Surrogate-model predictions

estimated r2SCAN+rVV10 gives NbAu2(10-10) on a Ni3C(11-23) substrate a work per unit area to separate the interface into two free surfaces of 4.65 J m-2.

estimated r2SCAN+rVV10 predicts that Fm-3m Ni(100) on Cmcm TiSi2(021) has a work per unit area to separate the interface into two free surfaces of 4.47 J m-2.

estimated r2SCAN+rVV10 predicts that C2/c BiO2(11-1) on Fm-3m TbN(100) has a work per unit area to separate the interface into two free surfaces of 2.17 J m-2.

estimated r2SCAN+rVV10 gives Nd2O2S(0001) on an InN(0001)A substrate a work per unit area to separate the interface into two free surfaces of 1.79 J m-2.

estimated r2SCAN+rVV10 gives ThTe(110) on a CaO2(001) substrate (remark: this method failed a lab check: work of separation) a work per unit area to separate the interface into two free surfaces of 5.81 J m-2.

estimated r2SCAN+rVV10 predicts that Fm-3m PtIn2(111) on Im-3m Li(110) has a work per unit area to separate the interface into two free surfaces of 1.84 J m-2.

estimated r2SCAN+rVV10 predicts that I4/mmm TiGa3(112) on P21/c NdS2(100) (remark: this method failed a lab check: work of separation) has a work per unit area to separate the interface into two free surfaces of 1.13 J m-2.

estimated r2SCAN+rVV10 gives Pm-3m PrMg(100) on Fm-3m AgBr(100) (remark: this method failed a lab check: work of separation) a work per unit area to separate the interface into two free surfaces of 1.96 J m-2.

estimated r2SCAN+rVV10 predicts that Re(0001) in contact with Al-terminated Ti2AlN(0001) (remark: this method has passed no lab check, and failed one on pairs that react) has a reversible work per unit area to separate the interface into two free surfaces of 3.98 J m-2.

estimated r2SCAN+rVV10 predicts that GaP(110) on a Rb3AuO(110) substrate has a work per unit area to separate the interface into two free surfaces of 0.46 J m-2.

estimated r2SCAN+rVV10 gives P4/mmm MnAl(001) on Pm-3m SrMg(100) a work per unit area to separate the interface into two free surfaces of 2.21 J m-2.

estimated r2SCAN+rVV10 predicts that In(101) in contact with Ta-terminated Ta2B(001) (remark: this method has passed no lab check, and failed one on pairs that react) has a reversible work per unit area to separate the interface into two free surfaces of 2.6 J m-2.

estimated r2SCAN+rVV10 gives Ag(111) on an YH2(111) substrate a work per unit area to separate the interface into two free surfaces of 1.56 J m-2.

estimated r2SCAN+rVV10 predicts that K2PtCl4(100) on a PbI2(0001) [4H polytype] substrate has a work per unit area to separate the interface into two free surfaces of 0.15 J m-2.

estimated r2SCAN+rVV10 gives Zr3O(0001) on a Nb(110) substrate a work per unit area to separate the interface into two free surfaces of 4.31 J m-2.

estimated r2SCAN+rVV10 predicts that P4/nmm ZrS(001) on Pnma Co2Si(001) has a work per unit area to separate the interface into two free surfaces of 2.39 J m-2.